Properties predicted by machine learning for known or invented materials (not calculations)

rhombohedral RbLuS2 (10-14)/monoclinic ScNbO4 (110) stack by ML-r2SCAN+rVV10 with HSE06 band edges → conduction offset (film less substrate) 0.70 eV